Within ML-DD-RSH-CAM with spin-orbit coupling, Y3LaTe6 (P2_1/m, monoclinic) is found to have an estimated energy band gap of 0.79 eV.